Estimates for ideal, clean interfaces

surrogate r2SCAN+rVV10 predicts that sodium yttrium sulfide (0001)/lanthanum oxysulfide (0001) has a work of separation of 0.6 J/m². surrogate r2SCAN+rVV10 predicts that ytterbium(111)/Al5C3N(0001) (remark: this method failed a lab check: work of separation) has a work of separation of 1.07 J/m². surrogate r2SCAN+rVV10 gives Pm-3m BaMoO3(110) on Fm-3m CsF(100) (remark: this method failed a lab check: work of separation) a work of separation of 0.39 J/m². surrogate r2SCAN+rVV10 gives Cmcm Hf3AlN(010) on P42/nmc ZrO2(100) (remark: this method failed a lab check: work of separation) a work of separation of 2.28 J/m².